Estimated by a model fitted to DFT

Formula	Method	Work of separation (WoS) [J/m²]
FeSi (110) [P2₁3] on top of InGaSb₂ (001) [P4̄m2] [zincblende (100)]	estimated r2SCAN+rVV10	1.68
LaNi₂ (110) [Fd3̄m] on top of Mo₃Ga (100) [Pm3̄n]	estimated r2SCAN+rVV10	3.58